Estimated by a model fitted to DFT

- HfTe5(021) (Cmcm) on top of TaN(11-20) (P-6m2): estimated r2SCAN+rVV10 work of separation 1.8 J/m²